SrAg2SiSe2S2 (C2, monoclinic) by ML-r2SCAN+rVV10 => mean electron effective mass 0.25 electron masses
Co2O(AsO4) (Pnnm) by ML-r2SCAN+U => mean electron effective mass 3 electron masses
Pb8H18Cl4Si2 (P-1) by ML-r2SCAN+rVV10 => mean electron effective mass 0.5 electron masses
Al4SbAs3 (P-43m, cubic) by ML-r2SCAN+rVV10 => mean electron effective mass 0.22 electron masses
Ca6Te2Se6O25 (P-3m1, trigonal) by ML-r²SCAN => mean electron effective mass 1.8 electron masses
Ca3Ga4O9 (Cmm2, orthorhombic) by ML-r²SCAN => mean electron effective mass 0.4 electron masses
Sr2B2O5 (P-1) by ML-r²SCAN => mean electron effective mass 0.5 electron masses
LaY2Ga2BN6 (P21/c, monoclinic) by ML-r2SCAN+rVV10 => mean electron effective mass 0.9 electron masses